Surrogate-model predictions

Q: What does estimated r2SCAN+rVV10 give for LaMg2 (110) (Fd-3m) deposited on FePt (001) (P4/mmm)?
A: The W_sep is 3.4 J/m².

Q: What does estimated r2SCAN+rVV10 give for BaF2 (111) (Fm-3m) deposited on CaZnF4 (001) (I41/a)?
A: The W_sep is 0.8 J/m².

Task: estimate the estimated r2SCAN+rVV10 result for HfIr3 (100) (Pm-3m) deposited on Cu3TaS4 (100) (P-43m) (remark: this method failed a lab check: work of separation).
Answer: W_sep 2 J/m²

Q: What does estimated r2SCAN+rVV10 give for the Sr (111)–Ga2O3 (11−20) (corundum structure) interface (remark: this method failed a lab check: a work of adhesion's change between two substrates)?
A: The W_sep is 2.4 J/m².

Q: What does estimated r2SCAN+rVV10 give for GaSb (100) (F-43m) deposited on Ag2ZnSnS4 (001) (I-42m)?
A: The W_sep is 0.7 J/m².

Q: What does estimated r2SCAN+rVV10 give for Mo2GaC (10-12) (P63/mmc) deposited on Na (110) (Im-3m)?
A: The W_sep is 1.3 J/m².

Task: estimate the estimated r2SCAN+rVV10 result for Cs2Se3 (110) (Cmc21) deposited on GdTaO4 (010) (P2/c).
Answer: W_sep 0.4 J/m²

Task: estimate the estimated r2SCAN+rVV10 result for W (110) (Im-3m) deposited on NaBr (100) (Fm-3m) (remark: this method failed a lab check: work of separation).
Answer: W_sep 0.4 J/m²